Neural-network predictions for possibly hypothetical materials (not simulated directly).

ML-r²SCAN+rVV10 with HSE06 band edges gives Pnnm CuSe2(010) on P31c Si3N4(10-10) (remark: this method failed a lab check) an n-type Schottky barrier height of 4.62 eV.

ML-DFT-r2SCAN gives CuCo4Al3(104) surface in #123 a workfunction of 4.83 eV.

ML-PBE0 predicts that RbReO4 in #14 has an estimated VBM–CBM gap of 6.83 eV.

ML-PBEsol+U predicts that Ni5BiB3P2O16 in #56 has a static k value of 9.8.

ML-DFT-HSE06 gives a Ni-on-Li substitution (Ni_Li) in Li3SbO4 in #13 (remark: further charges may be stable) a (0/+) donor level above the valence band of 4.31 eV.

ML-r²SCAN+rVV10 predicts that Pd (111) on top of ZrSiO4 (100) (remark: this method failed a lab check) has a W_sep of 1.00 J m-2.

ML-r²SCAN+rVV10 predicts that glassy lead-tin-arsenic-selenium (44 at.% Pb, 6 at.% Sn, 8 at.% As and 42 at.% Se) (remark: a learned potential made the glass) has a Young's modulus of 25.0 GPa.

ML-HSEsol predicts that Er31BeP31S in #8 (remark: 4f levels left out) has an estimated VBM–CBM gap of 0.04 eV.